Machine-learning estimates, not calculations

| Crystal | Theory | Remark | Result |
|---|---|---|---|
| P-3m1 SrZn2As2(10-11) on Fm-3m MgS(100) | ML-r2SCAN+rVV10 | - | ideal work of separation (W_sep) 0.39 J/m^2 |
| Ta2C(01-11)/Pt3Si(10-1) | ML-r2SCAN+rVV10 | - | ideal work of separation (W_sep) 3.66 J/m^2 |
| Ag2F(01-11)/Rb2TeCl6(110) | ML-r2SCAN+rVV10 | this method failed a lab check: work of separation | ideal work of separation (W_sep) 0.35 J/m^2 |
| P63/mcm Hf5Si3(10-10) on F-43m BP(110) | ML-r2SCAN+rVV10 | this method failed a lab check: work of separation | ideal work of separation (W_sep) 3.75 J/m^2 |
| HfB2(10-11)/InSb(100) | ML-r2SCAN+rVV10 | this method failed a lab check: work of separation | ideal work of separation (W_sep) 1.99 J/m^2 |
| FeRh(100)/TiAl(110) | ML-r2SCAN+rVV10 | - | ideal work of separation (W_sep) 3.74 J/m^2 |
| CdTe(110)/HgCdTe2(112) [zincblende (110)] | ML-r2SCAN+rVV10 | - | ideal work of separation (W_sep) 0.72 J/m^2 |
| Cmcm SrSn(111) on I4/mcm Hf2Si(001) | ML-r2SCAN+rVV10 | - | ideal work of separation (W_sep) 2.05 J/m^2 |
| Ta2B(001)/ScPd3(110) | ML-r2SCAN+rVV10 | - | ideal work of separation (W_sep) 4.44 J/m^2 |
| LaPb3(100)/cubic GeTe(100) | ML-r2SCAN+rVV10 | this method failed a lab check: work of separation | ideal work of separation (W_sep) 1.09 J/m^2 |
| PtSi(011)/CdAs2(110) | ML-r2SCAN+rVV10 | this method failed a lab check: work of separation | ideal work of separation (W_sep) 1.18 J/m^2 |
| InN(11-20)/NiO(100) | ML-r2SCAN+rVV10 | - | ideal work of separation (W_sep) 1.25 J/m^2 |
| BaCu2O2(001)/BiOBr(001) | ML-r2SCAN+rVV10 | - | ideal work of separation (W_sep) 0.58 J/m^2 |
| interface between La(111) and Ti-ended Ti3AlC2(0001) | ML-r2SCAN+rVV10 | this method has passed no lab check, and failed one on pairs that react | separation work 2.64 J/m^2 |
| I41/amd BaCu2O2(001) on I-42d CdGeAs2(100) | ML-r2SCAN+rVV10 | - | ideal work of separation (W_sep) 1.32 J/m^2 |
| Ag(110)/TaNi3(100) | ML-r2SCAN+rVV10 | - | ideal work of separation (W_sep) 2.79 J/m^2 |
| Fm-3m Co2MnGe(100) on I41/amd YSi2(001) | ML-r2SCAN+rVV10 | - | ideal work of separation (W_sep) 4.91 J/m^2 |
| interface between Sc(0001) and TaN-ended ε-TaN-type TaN(11−21) | ML-r2SCAN+rVV10 | this method has passed no lab check, and failed one on pairs that react | separation work 3.82 J/m^2 |
| Cd(10-11)/WB(001) | ML-r2SCAN+rVV10 | - | ideal work of separation (W_sep) 2.21 J/m^2 |
| Co2B(110)/Ag(110) | ML-r2SCAN+rVV10 | - | ideal work of separation (W_sep) 2.75 J/m^2 |
| In(001)/tetragonal MoO2(001) | ML-r2SCAN+rVV10 | - | ideal work of separation (W_sep) 1.06 J/m^2 |
| CoSn2(101)/V3B2(110) | ML-r2SCAN+rVV10 | - | ideal work of separation (W_sep) 3.66 J/m^2 |
| P-6m2 WC(10-11) on P6/mmm AlB2(10-12) | ML-r2SCAN+rVV10 | - | ideal work of separation (W_sep) 3.87 J/m^2 |
| GaF3(0001)/Li2PdO2(001) | ML-r2SCAN+rVV10 | - | ideal work of separation (W_sep) 0.82 J/m^2 |